Estimated by a model fitted to DFT

formula & theory & remark & W_sep [J/m^2] \\
\hline
cubic Ir3Ge7(100)/tetragonal Y2BiO2(001) & ML-estimated r²SCAN+rVV10 & - & 2.83 \\
tetragonal NbP(001)/rhombohedral YOF(0001) & ML-estimated r²SCAN+rVV10 & this method failed a lab check: work of separation & 1.11 \\
β-ThCl4(101)/PuBr3-type DyCl3(010) & ML-estimated r²SCAN+rVV10 & - & 0.18 \\
tetragonal Fe2B(211)/tetragonal Bi2O2Se(103) & ML-estimated r²SCAN+rVV10 & this method failed a lab check: work of separation & 1.58 \\
orthorhombic ScGe(010)/monoclinic CuAl(10-1) & ML-estimated r²SCAN+rVV10 & - & 2.4 \\
Fm-3m Co(100) on P42/mnm IrO2(110) & ML-estimated r²SCAN+rVV10 & - & 2.98 \\
R32 Ni3Se2(10-11) on Fm-3m Ni(111) & ML-estimated r²SCAN+rVV10 & - & 2.45 \\
Cu(001) bonded to Si-terminated 312 MAX-type Ti3SiC2(0001) & ML-estimated r²SCAN+rVV10 & this method has passed no lab check, and failed one on pairs that react & 3.35 \\
hexagonal PtSb(10-10)/cubic PbS(100) & ML-estimated r²SCAN+rVV10 & this method failed a lab check: work of separation & 0.61 \\
fcc Cu(111)/cubic Rb2PbCl6(111) & ML-estimated r²SCAN+rVV10 & this method failed a lab check: work of separation & 1.52 \\
hexagonal Re(0001)/trigonal CaMg2Sb2(10-11) & ML-estimated r²SCAN+rVV10 & this method failed a lab check: work of separation & 1.79 \\
Ba(110) bonded to fluorite-type SrF2(110) & ML-estimated r²SCAN+rVV10 & this method failed a lab check: a work of adhesion's change between two substrates & 0.46 \\
rhombohedral LiPb(11-20)/hexagonal BaAgSb(0001) & ML-estimated r²SCAN+rVV10 & this method failed a lab check: work of separation & 0.46 \\
hexagonal CdSe(0001)A/cubic K2O(111) & ML-estimated r²SCAN+rVV10 & - & 0.88 \\
Pm-3m ThRh3(110) on I41/amd CaCrO4(101) & ML-estimated r²SCAN+rVV10 & this method failed a lab check: work of separation & 2.12 \\
CrB-type TaB(111)/cubic ScSe(100) & ML-estimated r²SCAN+rVV10 & - & 1.85 \\
bct In(001)/monoclinic TaON(11-1) & ML-estimated r²SCAN+rVV10 & this method failed a lab check: work of separation & 0.68 \\
Cmcm Pd3Te2(010) on Pa-3 PtP2(110) & ML-estimated r²SCAN+rVV10 & this method failed a lab check: work of separation & 2.08 \\
hexagonal Nb3Te4(10-10)/trigonal ZrTe2(0001) & ML-estimated r²SCAN+rVV10 & - & 0.81 \\
hexagonal NiAs(10-10)/orthorhombic Ag2BaSnSe4(001) & ML-estimated r²SCAN+rVV10 & this method failed a lab check: work of separation & 0.46 \\
tetragonal PdHg(110)/face-centered cubic Rh(111) & ML-estimated r²SCAN+rVV10 & - & 3 \\
cubic RuSi(100)/wurtzite-stannite Cu2CdSiSe4(010) & ML-estimated r²SCAN+rVV10 & - & 1.28 \\
body-centered cubic W(111)/CsCl-type PrMg(100) & ML-estimated r²SCAN+rVV10 & - & 3.41 \\
L12 VRh3(100)/monoclinic TiS3(001) & ML-estimated r²SCAN+rVV10 & this method failed a lab check: work of separation & 2.58 \\
orthorhombic Ta3S2(010)/C49 HfGe2(001) & ML-estimated r²SCAN+rVV10 & - & 0.75 \\
cubic MgS(100)/monoclinic YNbO4(010) & ML-estimated r²SCAN+rVV10 & - & 1.25 \\
hexagonal GaS(0001)/trigonal CaZn2As2(0001) & ML-estimated r²SCAN+rVV10 & - & 0.29 \\
tetragonal Ti4O5(100)/tetragonal Sr4P2O(110) & ML-estimated r²SCAN+rVV10 & this method failed a lab check: work of separation & 0.94 \\
1:2 ordered perovskite Ba3MgNb2O9(10-12)/cubic GaAs(110) & ML-estimated r²SCAN+rVV10 & - & 0.92 \\
fcc Cu(110)/α-Tl(0001) & ML-estimated r²SCAN+rVV10 & - & 1.82 \\
rhombohedral Al2O3(01-12)/hexagonal BaAgSb(10-10) & ML-estimated r²SCAN+rVV10 & - & 0.54 \\
hexagonal Nb2GaC(0001)/B2 NdHg(100) & ML-estimated r²SCAN+rVV10 & - & 3.04 \\